Machine-learning estimates, not calculations

When Be on La's site next to Sr on La's site in hexagonal La2O3 (P-3m1) is calculated with estimated HSE (remark: shallow levels aren't counted), the transition level above valence band (-3/-4) is 5.18 eV.

We ran estimated HSE on the Be_{Mo}-Re_{Mo} associate in 2H-MoS2 (remark: shallow levels aren't counted) and found that its transition level above valence band (-1/-2) is 0.9 eV.

We ran estimated HSE on the C_{Ga}-Y_{Ga} associate in GaSb (remark: shallow levels aren't counted) and found that its transition level above valence band (+1/-1) is 0.61 eV.

When the Ta_{Ga}-Zn_{Ga} associate in beta-Ga2O3 (C2/m, monoclinic) is calculated with ML-estimated HSE (remark: shallow levels aren't counted), the transition level above valence band (+1/0) is 3.79 eV.

When the S_{N}-Sr_{Al} associate in AlN is calculated with surrogate HSE (remark: shallow levels aren't counted), the transition level above valence band (+1/0) is 0.88 eV.

We ran estimated HSE on interstitial N next to interstitial vanadium (V, which isn't a vacancy) in C (Fd-3m) (remark: shallow levels aren't counted) and found that its transition level above valence band (+1/0) is 3.1 eV.

When B on C's site next to Ru on Si's site in 4H-SiC (P63mc) is calculated with surrogate HSE (remark: shallow levels aren't counted), the transition level above valence band (-1/-2) is 3.06 eV.

We ran ML-HSE on the Cl_{N}-Fe_{Ga} associate in GaN (remark: shallow levels aren't counted) and found that its transition level above valence band (+2/+1) is 1.22 eV.

When the Vac_{O}-Li_{i} associate in monoclinic HfO2 (P2_1/c, monoclinic) is calculated with estimated HSE (remark: shallow levels aren't counted), the transition level above valence band (+3/+1) is 3.4 eV.

When the Fe_{i}-O_{i} associate in ordered Hf0.5Zr0.5O2 (Pc, monoclinic) (alloy with ordered site occupancy) is calculated with ML-predicted HSE (remark: shallow levels aren't counted), the transition level above valence band (+3/+2) is 1.59 eV.

We ran ML-HSE on the Be_{Al}-Na_{Al} associate in theta-Al2O3 (C2/m, monoclinic) (remark: shallow levels aren't counted) and found that its transition level above valence band (-2/-3) is 2.66 eV.

When the Ba_{Si}-Cl_{i} associate in sinoite (Si2N2O) is calculated with ML-predicted HSE (remark: shallow levels aren't counted), the transition level above valence band (-2/-3) is 4.14 eV.

We ran estimated HSE on the Hf_{Zr}-P_{O} associate in monoclinic ZrO2 (P2_1/c, monoclinic) (remark: shallow levels aren't counted) and found that its transition level above valence band (+2/-1) is 2.52 eV.

We ran ML-predicted HSE on Li on Be's site next to Si on O's site in wurtzite BeO (P63mc) (remark: shallow levels aren't counted) and found that its transition level above valence band (-1/-2) is 5.64 eV.

When the As_{Mg}-Ga_{Mg} associate in MgO is calculated with estimated HSE (remark: shallow levels aren't counted), the transition level above valence band (-1/-2) is 5.75 eV.

When the Sc_{W}-H_{i} associate in 2H-WSe2 (P6_3/mmc, hexagonal) is calculated with ML-predicted HSE (remark: shallow levels aren't counted), the transition level above valence band (0/-1) is 0.31 eV.

When the Sc_{Sn}-Si_{Sn} associate in tetragonal SnO is calculated with ML-HSE (remark: shallow levels aren't counted), the transition level above valence band (+1/-1) is 0.31 eV.

When the Ba_{Ti}-Cl_{i} associate in anatase TiO2 is calculated with ML-estimated HSE (remark: shallow levels aren't counted), the transition level above valence band (+3/+2) is 0.58 eV.

When the As_{In}-C_{P} associate in InP is calculated with estimated HSE (remark: shallow levels aren't counted), the transition level above valence band (0/-1) is 1.21 eV.

When the Al_{Ga}-Mo_{Ga} associate in GaAs is calculated with estimated HSE (remark: shallow levels aren't counted), the transition level above valence band (+1/0) is 0.73 eV.

We ran ML-HSE on the Ca_{W}-Ta_{W} associate in tungstenite (WS2) (P6_3/mmc, hexagonal) (remark: shallow levels aren't counted) and found that its transition level above valence band (-1/-2) is 0.83 eV.

We ran ML-predicted HSE on the Vac_{Zn}-Li_{i} associate in ZnO (remark: shallow levels aren't counted) and found that its transition level above valence band (0/-1) is 0.41 eV.

We ran ML-HSE on C on Zn's site next to Mn on Zn's site in ZnTe (F-43m) (remark: shallow levels aren't counted) and found that its transition level above valence band (+1/0) is 0.84 eV.

When S on O's site next to S on O's site in bixbyite In2O3 (Ia-3) is calculated with estimated HSE (remark: shallow levels aren't counted), the transition level above valence band (+6/+4) is 0.43 eV.